Ca2Ge3O8 (space group C2/m), Al on Ge's site by ML-r²SCAN with HSE06 band edges (remark: further charges may be stable) => (0/1−) acceptor level above the valence band 1.5 eV
LiScO2 (space group Fd-3m) by ML-r²SCAN+rVV10 => estimated energy band gap 4.5 eV
B11H16C9N3 (space group P1) by ML-r²SCAN+rVV10 => formation energy -0.2 eV atom⁻¹
amorphous Se23Ga10Sb32Ta35 by ML-r²SCAN+rVV10 (remark: a learned potential made the glass) => Young's modulus 64 GPa
Sc3RhS6 (scandium rhodium sulfide) (space group F222) by ML-r²SCAN+rVV10 => average lattice thermal conductivity κL at 300 K without isotope scattering (Boltzmann transport equation, r2SCAN) 5 W m-1 K-1
La2Sn5/GaN (0001) contact by ML-r2SCAN => interfacial energy γ 0.9 J/m^2
YAgGe2 (space group Immm), Ge and Ag on each other's sites, charge: 0 by ML-r2SCAN => formation energy of a pair of neighbouring anti-site defects 0.6 eV
Cd3Se4O10Cl2(11-1) surface (space group C2/m) by ML-r²SCAN+U => E_surf 0.3 J/m^2